Formula	Symmetry	Method	Imaginary part of the interband dielectric function at 1 eV
La6Mg6Si4RuRh	R-3m	ML-DFT-r2SCAN	23.1